crystal & functional & remark & W_sep [J/m^2] \\
\hline
copper(001)/titanium disilicide (111) (C54 structure) & ML-r2SCAN+rVV10 & this method failed a lab check & 2.9 \\
calcium(111)/lithium niobate (11−20) (lithium niobate type) & ML-r2SCAN+rVV10 & this method failed a lab check & 2.0 \\
platinum(001)/molybdenum disilicide (001) (molybdenum disilicide type) & ML-r2SCAN+rVV10 & this method failed a lab check & 5.1 \\
gold(001)/tantalum pentoxide (110) (B-type pentoxide type) & ML-r2SCAN+rVV10 & this method failed a lab check & 0.8 \\
tungsten(110)/zirconium silicate (101) (zircon type) & ML-r2SCAN+rVV10 & this method failed a lab check & 1.7 \\
V(110) on GeO2(0001) (quartz structure) & ML-r2SCAN+rVV10 & this method failed a lab check & 3.5 \\
Tl(0001) on Ta2O5(111) (B-type pentoxide structure) & ML-r2SCAN+rVV10 & this method failed a lab check & 0.4 \\
rhodium(001)/barium oxide (001) (rock salt type) & ML-r2SCAN+rVV10 & this method failed a lab check & 1.3 \\
nickel(111)/yttrium orthoaluminate (100) (orthorhombic perovskite type) & ML-r2SCAN+rVV10 & this method failed a lab check & 1.5 \\
lithium(110)/osmium diboride (110) (ruthenium diboride type) & ML-r2SCAN+rVV10 & this method failed a lab check & 2.9 \\
iridium(111)/yttrium fluoride (001) (β-YF3 type) & ML-r2SCAN+rVV10 & this method failed a lab check & 0.7 \\
Ga(010) on LiCl(110) (rock salt structure) & ML-r2SCAN+rVV10 & this method failed a lab check & 0.3 \\
ruthenium aluminide (110)/tin dioxide (100) (rutile type) & ML-r2SCAN+rVV10 & this method failed a lab check & 2.4 \\
AgMg(110)/Ta-terminated Ta2AlC(0001) (211 MAX type) & ML-r2SCAN+rVV10 & this method failed a lab check & 3.2 \\
cobalt aluminide (110)/zinc oxide (11−20) (wurtzite type) & ML-r2SCAN+rVV10 & this method failed a lab check & 1.8 \\
Ta(110) on Ti-ended Ti2GaC(0001) (211 MAX structure) & ML-r2SCAN+rVV10 & this method failed a lab check & 4.9 \\
Pb(111) on MoB2(01−12) (rhombohedral MoB2 structure) & ML-r2SCAN+rVV10 & this method failed a lab check & 1.9 \\
silver(001)/sodium chloride (110) (rock salt type) & ML-r2SCAN+rVV10 & this method failed a lab check & 0.5 \\
platinum(111)/Ti-terminated titanium diboride (0001) (aluminium diboride type) & ML-r2SCAN+rVV10 & this method failed a lab check & 6.2 \\
iron(110)/Ti-terminated titanium aluminum carbide 312 (0001) (312 MAX type) & ML-r2SCAN+rVV10 & this method failed a lab check & 4.7 \\
Li(110) on CaF2(111) (fluorite structure) & ML-r2SCAN+rVV10 & this method failed a lab check & 0.4 \\
nickel monoaluminide (110)/B-terminated vanadium diboride (0001) (aluminium diboride type) & ML-r2SCAN+rVV10 & this method failed a lab check & 3.5 \\
Au(001) on HfSi2(101) (C49 structure) & ML-r2SCAN+rVV10 & this method failed a lab check & 2.7 \\
nickel(001)/Ga-terminated Ti2GaC(0001) (211 MAX type) & ML-r2SCAN+rVV10 & this method failed a lab check & 4.3 \\